BaZn2CaAu (space group P4/mmm)
functional: ML-r2SCAN
spectral reflectance R(λ) at 650 nm: 55.7 %